Surrogate-model predictions

RbCaF₃(100) covered by Ir(100) by ML-estimated r2SCAN+rVV10 (remark: this method failed a lab check: work of separation) → work of separation 0.68 J/m²
BeTe(110) covered by AgInS₂(110) by ML-estimated r2SCAN+rVV10 → work of separation 1.27 J/m²
TiAl(101) coating on BaF₂(111) (fluorite type) by ML-estimated r2SCAN+rVV10 (remark: this method failed a lab check: a work of adhesion's change between two substrates) → work of separation 0.65 J/m²
Y₂BiO₂(103) covered by AuSn(101̄0) by ML-estimated r2SCAN+rVV10 → work of separation 0.89 J/m²
ZrH₂(101) covered by Zr₂Si(211) by ML-estimated r2SCAN+rVV10 → work of separation 2.52 J/m²
CrB(010) covered by Ga(111) by ML-estimated r2SCAN+rVV10 → work of separation 3.99 J/m²
CuCl(100) covered by Cr₅B₃(001) by ML-estimated r2SCAN+rVV10 (remark: this method failed a lab check: work of separation) → work of separation 2.81 J/m²
rhombohedral Al₂O₃(112̄3) covered by HfGe₂(010) by ML-estimated r2SCAN+rVV10 (remark: this method failed a lab check: work of separation) → work of separation 1.64 J/m²
Cu₃Ge(100) covered by TaS₂(0001) by ML-estimated r2SCAN+rVV10 → work of separation 0.97 J/m²
HgCdTe₂(100) [zincblende (110)] covered by IrO₂(100) by ML-estimated r2SCAN+rVV10 (remark: this method failed a lab check: work of separation) → work of separation 1.25 J/m²
K₂S₃(110) covered by TaP(101) by ML-estimated r2SCAN+rVV10 (remark: this method failed a lab check: work of separation) → work of separation 0.9 J/m²
Fm-3m Ar(111) on F-43m ScAuSn(110) by ML-estimated r2SCAN+rVV10 → work of separation 0.19 J/m²
LaSe(100) covered by AuSn₄(010) by ML-estimated r2SCAN+rVV10 → work of separation 1.42 J/m²
BaAg₅(112̄1) covered by monoclinic MoO₂(101̄) by ML-estimated r2SCAN+rVV10 → work of separation 1.22 J/m²
Pm-3m YbHg(111) on P63mc PbI2(0001) by ML-estimated r2SCAN+rVV10 (remark: this method failed a lab check: work of separation) → work of separation 0.76 J/m²
Cmcm Hf3AlN(010) on Fm-3m ThGe(100) by ML-estimated r2SCAN+rVV10 → work of separation 2.83 J/m²
Ni(100) covered by Cu₂SnTe₃(010) by ML-estimated r2SCAN+rVV10 → work of separation 2.14 J/m²
Pb(001) coating on C-terminated W₂C(110) (ζ-Fe2N type) by ML-estimated r2SCAN+rVV10 (remark: this method has passed no lab check, and failed one on pairs that react) → work of separation 1.41 J/m²
P4/mmm CoPt(001) on Pm-3m TbHg(110) by ML-estimated r2SCAN+rVV10 → work of separation 3.74 J/m²
cubic SrZrO₃(100) covered by PrCd(100) by ML-estimated r2SCAN+rVV10 (remark: this method failed a lab check: work of separation) → work of separation 1.64 J/m²
GaAs(110) covered by SrRuO₃(010) by ML-estimated r2SCAN+rVV10 (remark: this method failed a lab check: work of separation) → work of separation 1.1 J/m²
Pnma Co2Si(001) on I4/mcm TiSb2(112) by ML-estimated r2SCAN+rVV10 → work of separation 2.32 J/m²
YCuS₂(100) covered by cubic CuI(110) by ML-estimated r2SCAN+rVV10 → work of separation 0.31 J/m²
InTe(111) covered by V₂GaC(0001) by ML-estimated r2SCAN+rVV10 → work of separation 2.63 J/m²